MgSiSn4BAu (space group I4mm, no. 107), B/Si site exchange, charge: 0 by ML-DFT-r2SCAN → energy to exchange two nearby atoms 1.1 eV
La2SeO6 (space group Pmn21) by ML-DFT-HSE06 → predicted band gap 4.8 eV
1L MoSSe (S side down) supported on HfTe2 by ML-r²SCAN+rVV10 → unrelaxed work of separation 0.3 J/m²
La3InSc4O12 (lanthanum indium scandium oxide) (space group Pm, no. 6), neutral oxygen vacancy (VO), under oxygen-rich conditions by ML-DFT-r2SCAN → formation energy 5.3 eV
P6_3/mmc BN(0001) covered by R-3c LaAlO3(01-12) by ML-r²SCAN+rVV10 with HSE06 band edges → valence offset (film less substrate) 0.6 eV
1L WSi2N4 supported on Ag(111) by ML-r²SCAN+rVV10 → unrelaxed work of separation 0.4 J/m²
Li3AlAs2 (lithium aluminum arsenide) (space group Ibam, no. 72), antisite aluminum on the arsenic sublattice (AlAs) by ML-r²SCAN with HSE06 band edges (remark: further charges may be stable) → transition level above valence band (0/-1) 0.9 eV
Cs2CrO4 (space group P21212) by ML-DFT-r2SCAN → static dielectric constant 7
Rb2PbTe3O12 (space group R-3m, no. 166) by ML-TASK → predicted band gap 2.1 eV
CaTiTeO6 (space group P312, no. 149), platinum on the titanium site (PtTi) by ML-r²SCAN with HSE06 band edges (remark: further charges may be stable) → transition level above valence band (0/-1) 3.7 eV
Pna21 CdP2(100) on P42/mnm ZrO2(100) by ML-r²SCAN+rVV10 (remark: this method failed a lab check) → work of separation 0.5 J/m²
Sc2(CN2)3 (space group P6_3/mcm, no. 193) by ML-DFT-r2SCAN → shear modulus 30 GPa
intermetallic Y6Ag5In (201) surface (space group Cmmm, no. 65) by ML-BEEF-vdW, on RPBE's structures → adsorption energy of O by BEEF-vdW -2.9 eV
Cu2ZnSiTe2S2 (space group C2, no. 5), interstitial lithium (Li(i)), Δμ at the growth limit of lowest defect ΔHf by ML-r²SCAN with HSE06 band edges (remark: further charges may be stable) → formation energy with Fermi level in mid gap 1.4 eV
intermetallic MgNbCo2 (space group P4/mmm, no. 123) by ML-DFT-r2SCAN → predicted band gap 0.0 eV
Rb3Er2SbS6 (space group C2/m, no. 12) by ML-DFT-r2SCAN → formation energy -1.7 eV/atom